- SmInO3 in R-3c: ML-HSE06 hybrid DFT (remark: 4f levels left out) predicted VBM–CBM gap 4.28 eV
- R-3m Sb(0001) on I-42d CuGaS2(101): ML-r2SCAN+rVV10 with HSE06 band edges (remark: this method failed a lab check) φBn 1.14 eV
- Cu2ZnGeS4 in Pmn21, neutral Cu vacancy, Cu-rich: ML-r2SCAN meta-GGA defect formation energy 0.48 eV
- monoclinic Fe5Sn7GePt46Au7 in C2, (0 1 0) surface: an ML model of the study of adsorption in HSE06+D4 (starting from r2SCAN+rVV10's structures) adsorption energy ΔE_H calculated with HSE06+D4 -0.68 eV